Estimates for ideal, clean interfaces

{"compound": "Ru2Si (010)/Ta4AlC3 (0001)", "method": "estimated r2SCAN+rVV10", "W_sep [J/m²]": 5.43}
{"compound": "Al (110)/Sc2Te3 (001)", "method": "estimated r2SCAN+rVV10", "remark": "this method failed a lab check: work of separation", "W_sep [J/m²]": 0.65}
{"compound": "ZrN (100)/RbDyS2 (10-11)", "method": "estimated r2SCAN+rVV10", "remark": "this method failed a lab check: work of separation", "W_sep [J/m²]": 0.76}
{"compound": "In (110)/Cu2HgGeS4 (110)", "method": "estimated r2SCAN+rVV10", "remark": "this method failed a lab check: work of separation", "W_sep [J/m²]": 1}
{"compound": "I4/mmm VNi3(001) on Cmc21 Bi2SiO5(100)", "method": "estimated r2SCAN+rVV10", "remark": "this method failed a lab check: work of separation", "W_sep [J/m²]": 3.14}
{"compound": "TbZn (110)/SrHg (110)", "method": "estimated r2SCAN+rVV10", "W_sep [J/m²]": 1.59}
{"compound": "ZrPtGe (001)/ThP (100)", "method": "estimated r2SCAN+rVV10", "W_sep [J/m²]": 2.39}
{"compound": "Pnma BaCeO3(001) on F-43m CdSe(110)", "method": "estimated r2SCAN+rVV10", "W_sep [J/m²]": 1.03}
{"compound": "Cr2AlC (0001)/ScS (100)", "method": "estimated r2SCAN+rVV10", "W_sep [J/m²]": 2.42}
{"compound": "Ta (110)/Ta4N5 (100)", "method": "estimated r2SCAN+rVV10", "W_sep [J/m²]": 4.03}
{"compound": "Cu2ZnGeS4 (103)/TcP3 (100)", "method": "estimated r2SCAN+rVV10", "W_sep [J/m²]": 0.98}
{"compound": "NbRu (101)/TlInSe2 (100)", "method": "estimated r2SCAN+rVV10", "remark": "this method failed a lab check: work of separation", "W_sep [J/m²]": 1.89}
{"compound": "ScGe (010)/AgAlO2 (10-10)", "method": "estimated r2SCAN+rVV10", "remark": "this method failed a lab check: work of separation", "W_sep [J/m²]": 1.62}
{"compound": "VB2 (10-11)/Nb2Se (001)", "method": "estimated r2SCAN+rVV10", "W_sep [J/m²]": 1.66}
{"compound": "P-3m1 Ti2O(01-11) on Fm-3m TiN(100)", "method": "estimated r2SCAN+rVV10", "W_sep [J/m²]": 2.2}
{"compound": "Pt6Si5 (001)/wurtzite CuI (10-10)", "method": "estimated r2SCAN+rVV10", "remark": "this method failed a lab check: work of separation", "W_sep [J/m²]": 1.2}